Surrogate-model predictions

monoclinic HfO2, O vacancy defect complexed with interstitial Mn
functional: ML-estimated HSE06
binding energy for Vac_O (q = +2) + Mn_i (q = 0) -> (Vac_O-Mn_i) (q = +2) (positive = bound): 1.07 eV

4H-SiC (P6_3mc, no. 186), B incorporated on the Si sublattice complexed with vanadium incorporated on the C sublattice
functional: ML-estimated HSE06
remark: shallow levels aren't counted
transition level ε(+2/+1) measured down from the CBM: 3.03 eV